Output of a DFT surrogate for real and hypothetical materials:

[ML-r2SCAN+rVV10 with HSE06 band edges] SrCl₂(111)/CaPdF₆(011̄2) heterointerface: valence band offset Ev(SrCl₂) − Ev(CaPdF₆) = 2.01 eV